Learned estimates of DFT results for possibly hypothetical materials (not calculations):

ML-r²SCAN with HSE06 band edges run on Ga₂GeTe (space group I4̄2d), germanium-on-gallium antisite (remark: further charges may be stable) finished: (+/0) thermodynamic transition level below the conduction band edge = 0.04 eV
ML-r²SCAN with HSE06 band edges run on FeInZnO₄ (space group Cmcm), fluorine incorporated on the oxygen sublattice (remark: further charges may be stable) finished: (+/0) thermodynamic transition level below the conduction band edge = 0.10 eV
ML-r²SCAN with HSE06 band edges run on calcium orthostannate (space group Pbam), lanthanum incorporated on the calcium sublattice (remark: further charges may be stable) finished: (+/0) thermodynamic transition level below the conduction band edge = 0.05 eV
ML-HSE06 run on ordered Mg₀.₂₅Zn₀.₇₅Te (space group Amm2), chromium incorporated on the magnesium sublattice (remark: further charges may be stable) finished: (+/0) thermodynamic transition level below the conduction band edge = 2.17 eV
ML-DD-RSH-CAM run on Zn₂BaO₃ (space group Immm), zirconium incorporated on the zinc sublattice (remark: further charges may be stable) finished: (+/0) thermodynamic transition level below the conduction band edge = 0.34 eV
ML-r²SCAN with HSE06 band edges run on NaAu(PO3)4 (space group P1), Cl on O's site (remark: further charges may be stable) finished: (+/0) thermodynamic transition level below the conduction band edge = 1.49 eV
ML-HSE06 run on ordered W₀.₈₇₅Mo₀.₁₂₅S₂ (space group P6̄m2), hydrogen interstitial defect (remark: further charges may be stable) finished: (+/0) thermodynamic transition level below the conduction band edge = 0.52 eV
ML-r²SCAN+rVV10 with HSE06 band edges run on Ca2BeZn3HgP6 (space group P-1), interstitial Li (remark: further charges may be stable) finished: (+/0) thermodynamic transition level below the conduction band edge = 0.00 eV
ML-r²SCAN+rVV10 with HSE06 band edges run on AgNaRbSb (space group P2₁/m), antimony-on-sodium antisite (remark: further charges may be stable) finished: (+/0) thermodynamic transition level below the conduction band edge = 0.78 eV
ML-HSE06 run on SrIn2Se4 (space group Fddd), Co on In's site (remark: further charges may be stable) finished: (+/0) thermodynamic transition level below the conduction band edge = 2.42 eV
ML-r²SCAN with HSE06 band edges run on HgCdO2 (space group R-3m), interstitial H (remark: further charges may be stable) finished: (+/0) thermodynamic transition level below the conduction band edge = 0.04 eV
ML-HSE06 run on In₂Sr₂O₅ (space group C2/m), nitrogen incorporated on the oxygen sublattice (remark: further charges may be stable) finished: (+/0) thermodynamic transition level below the conduction band edge = 2.45 eV